At the ML-r2SCAN+rVV10 level, ZnS2O5 [Pmn21, No. 31] shows an electron band mass of 1.80 m0. According to ML-HSE06 with spin–orbit coupling, Zn0.1875Cd0.8125Te/Hg0.5625Mg0.4375Te on CdTe(001) (remark: this method failed a lab check) has a conduction band offset E_c(Hg0.5625Mg0.4375Te) − E_c(Zn0.1875Cd0.8125Te) of -0.34 eV. According to ML-r2SCAN, Tm6Fe2Tl [Immm, No. 71] has an enthalpy of formation of -0.13 eV per atom. At the ML-r2SCAN level, Y2Mn2Al15(0001) [R-3m, No. 166] shows an E_vac − E_F of 4.14 eV. At the ML-r2SCAN level, ScHfZr14 [Amm2, No. 38] shows a plasma energy ħω_p of 2.78 eV. According to ML-HSE06 with spin–orbit coupling, the junction between Al0.75Ga0.25As0.8125Sb0.1875 and Ga0.9375In0.0625As, (001) orientation, at the in-plane lattice constant of ZnSe (remark: this method failed a lab check) has a conduction band offset E_c(In0.0625Ga0.9375As) − E_c(Al0.75Ga0.25As0.8125Sb0.1875) of -0.24 eV. According to ML-r2SCAN, SrHf3Mg12Ge2Au21 [C2/m, No. 12] has an enthalpy of formation of -0.55 eV per atom. At the ML-RPBE level, SbTeSe(100) [P213, No. 198] shows a CH3 adsorption energy using the revised PBE functional of Hammer, Hansen and Nørskov of 1.02 eV.